Predictions of a model fitted to DFT for materials that may not exist (not calculations)

| Formula | Theory | Result |
|---|---|---|
| cubic K2SiF6 (111) grown on rhombohedral Ga2O3 (0001) | ML-r2SCAN+rVV10 with HSE06 band edges | VBO (K2SiF6 − Ga2O3) -3.2 eV |
| cubic ZnS (110) grown on PbFCl-type BaHCl (001) | ML-r2SCAN+rVV10 with HSE06 band edges | VBO (ZnS − BaHCl) 0.1 eV |